ML estimates (not first-principles results)

When tetragonal Na4Mg2Ge2S7O in I-4, #82 is calculated with ML-r²SCAN+rVV10 shifted to the HSE06 gap, the refractive index at long wavelengths is 1.93. When Y3AsO7 in Cmcm is calculated with ML-r²SCAN shifted to the HSE06 gap, the refractive index at long wavelengths is 1.94. When orthorhombic RaLaAuS3 in Cmcm, #63 is calculated with ML-r²SCAN+rVV10 shifted to the HSE06 gap, the refractive index at long wavelengths is 2.49. We ran ML-r²SCAN shifted to the HSE06 gap on orthorhombic CaAlON in Pca21, #29 and found that its refractive index at long wavelengths is 1.93. When triclinic K5La3Si3PdSe12S in P-1, #2 is calculated with ML-r²SCAN shifted to the HSE06 gap, the refractive index at long wavelengths is 2.28. When monoclinic RbUO4 in Pc, #7 is calculated with ML-r²SCAN shifted to the HSE06 gap+SOC, the refractive index at long wavelengths is 1.91. When monoclinic Cs2KVBr6 in C2/m, #12 is calculated with ML-r²SCAN+U+rVV10 shifted to the HSE06 gap, the refractive index at long wavelengths is 1.76. We ran ML-r²SCAN shifted to the HSE06 gap on monoclinic Hf2(AsO4)2(SeO4) in Cc, #9 and found that its refractive index at long wavelengths is 1.67.